These calculated values have been blurred a little, so none is exact.

The approximate DFT-HSE06 number for the metastable transition level ε(1+/0) measured down from the CBM of an As-on-Te substitution (As_Te) in zinc-blende CdTe (remark: the host may rearrange around As_Te(+1)) is 0.78 eV.
Approximate r²SCAN+rVV10 puts the unrelaxed work of adhesion for an IrTe2 contact to ML arsenene at 0.19 J/m2.
The approximate r²SCAN+rVV10 with HSE06 band edges value of the n-type barrier height for Fd-3m NdMg2(111) on P42/nmc ZrO2(101) (remark: this method failed a lab check: a barrier's change between two metals on one substrate; 4f levels left out) is 0.0 eV.
Within the approximate r²SCAN+rVV10 with HSE06 band edges approximation, the valence band offset Ev(ZrSSe) − Ev(Mo0.75W0.25S2) for a MoxW1−xS2 (x = 0.75)/ZrSSe heterobilayer (remark: this method failed a lab check: barrier for holes) takes the value 0.2 eV.
In this work, the energy difference ΔE (Ga site in the bulk-like region of In0.25Ga0.75As minus main interfacial site) for interfacial Sn occupying Ga or In lattice sites in the In0.25Ga0.75As/GaAs(001) heterostructure (areal density 1.56 × 10¹⁴ cm⁻²) at the approximate DFT-HSE06 level is -0.06 eV.
For a-Ti0.50(Si,Ge)0.50/Si0.5Ge0.5 (wide contact sample 3, dopant: Ga on Ge, plane 5, site 8, NN: 1 Ge, 3 Si), the approximate HSE06 + spin-orbit coupling dopant segregation energy referenced to the bulk is -0.3 eV.
The table lists the approximate HSE06 (Ansatz, unrelaxed) dopant segregation energy referenced to the bulk for wide model 5 of the a-Ti0.50Si0.50/Si interface with P_Si in plane 3 (site 4, 4 Si in the first shell) as -0.80 eV.
Within approximate DFT-r2SCAN, the transition level ε(1+/0) measured from the VBM for a complex of a Ge-on-Si substitution and a S-on-C substitution (Ge_Si–S_C) in 4H-SiC (#186) comes to about 2.2 eV.
With approximate DFT-HSE06, the metastable transition level ε(2+/1+) measured down from the CBM for a complex of an O-on-P substitution and H at an interstitial site (O_P–H_i) in zinc-blende InP is about 1.0 eV.
With exchange and correlation described by approximate r²SCAN (Ansatz, on a learned potential's structure, mesh ang: 32), the segregation energy per point defect for a (10-13) Ru GB with O solute in interstitial void 1 is about -0.7 eV.
The short answer is that the approximate r²SCAN (VASP, relaxed) dopant segregation energy referenced to the bulk for B_Si at the a-Ti0.50(Si,Ge)0.50/Si0.5Ge0.5 contact (sample 6, plane 3, site 1, neighbours: 2 Ge, 2 Si) is about 0.0 eV.
Applied to a Mg-on-In substitution (Mg_In) in c-In2O3, approximate DFT-HSE06 gives the transition level ε(0/1-) measured from the VBM as about 1.04 eV.
Entry for vanadium migration by the interstitial mechanism in ZrSiO4 (I41/amd, zircon-type, charge +2, unpaired electrons: 3): approximate DFT-HSE06 energy barrier for migration along [0 0 1] = 0.89 eV.
The partitioning energy (bulk Al0.5Ga0.5As minus bulk GaAs) for Mg in place of Al or Ga at the interface of Al0.5Ga0.5As on GaAs(001) (1.56×10¹⁴ per cm²), according to approximate DFT-r2SCAN, is about -0.01 eV.
This section concerns interstitial H next to interstitial O in hexagonal La2O3 (P-3m1), whose Eb for (H_i-O_i) (q = -1) formed from H_i (q = +1) + O_i (q = -2) (positive = bound) in approximate DFT-r2SCAN is about 1.3 eV.
